ML-r²SCAN+rVV10, quasi-harmonic to first order gives NiCr2Te6 [No. 12] a mean linear thermal expansion coefficient at 300 K from r2SCAN of 13.4 ×10⁻⁶ K⁻¹.
ML-r2SCAN meta-GGA predicts that the dilute limit of Ir doping in face-centered cubic palladium has an E_sol relative to the pure solute element of 0.46 eV.
ML-r²SCAN+rVV10 predicts that a V_Y^{0} center in YSb (yttrium antimonide) [No. 225] (Y-rich) has an E_f of 5.47 eV.
ML-HSE06 hybrid DFT predicts that ScWN3 [No. 161] has an estimated bandgap energy of 2.41 eV.